Estimates, from a fitted model

# ML-estimated lattice constant c [nm]; ML-estimated volume per atom [Å³]; ML-estimated bulk modulus K [GPa]; ML-estimated linear thermal expansion coefficient [10⁻⁶ K⁻¹]
CaC₁.₄Ag₀.₆S₂Rb₆F₆ [R3̄] = 1.40 23 27 28.4
Hf₆Mn₄Mo₂Ru₅F₄ [R3̄] = 0.89 15.0 180 9.2
O₅Pb₁₉P₁₂ [P6̄2m] = 0.81 24 42 17.0
Lu₂ZnSe₄ [I4̄2m] = 1.23 26 63 9.2
TbIrPb [P-62m] = 0.398 22 120 11.5
Nd₆Ba(SiS₇)₂ [P6₃] = 0.69 23 64 12.0
Co₆GeO₈ [P6₃mc] = 0.83 10.4 170 11.5
GaGdTeO₆ [P312] = 0.52 12.4 150 6.2
GdAgSc [P6̄2m] = 0.493 24 60 14.0
Ca3CdPtS6 [R-3c] = 1.14 22 65 15.1
GaHf₄N₃ [P6₃/mmc] = 2.26 13.4 230 8.2
Co₀.₆Ni₂.₄Sn₂S₂ [R3̄m] = 1.44 15.9 100 14.4
MgH8C2O8 [P3121] = 0.97 9.4 21 26.6
SmFe₁₀V₁.₅Co₀.₅ [I4/mmm] = 0.57 13.4 130 10.3
Ca₂NaCoN₂ [P4₂/mnm] = 0.83 17.2 70 16.4
CuVSe₃ [P4₂/mnm] = 0.98 20 43 13.8
Tb₃Fe₂₉Si₄B₁₀ [P4/nmm] = 0.60 11.2 180 10.2
Ag₃IrS₂ [R3̄c] = 0.76 18.1 75 14.9
Co2BAl2 [I4/mmm] = 0.65 11.0 180 10.9
CsH₃SnO₄ [I4₁/a] = 0.77 13.7 31 20.9
Si₂AuCu [P3̄m1] = 0.87 15.9 130 11.4
Cs₃.₇₆Rb₀.₂₄Zr₅O₁₂ [P3̄m1] = 1.25 17.5 80 11.8
Ru₀.₄₅Rh₀.₅₅ [P6₃/mmc] = 0.68 13.6 290 7.4
Sm₂Ge₃.₁B₀.₅O₂.₉N₃.₅ [P4̄2₁m] = 0.56 14.2 120 6.7
TbInO [P-62m] = 0.83 19.8 80 15.7
Lu₀.₁₅Ho₀.₈₅VO₄ [I4₁/amd] = 0.63 13.2 140 4.6
Ge₀.₈₇Fe₀.₁₃Te [R3m] = 1.60 26 40 15.1
ZrP3 [P4/mmm] = 0.60 17.0 110 9.8
Nd26Ru8Ge9 [P4/mbm] = 0.72 26 60 12.0
CrNd₂AlO₆ [R3̄c] = 1.42 11.1 190 8.7
Si₃In₂Se₂ [R3̄m] = 3.62 24 42 9.4
Ti₅Ga₂.₈₅Sn₀.₁₅ [P6₃/mcm] = 0.52 16.6 120 11.5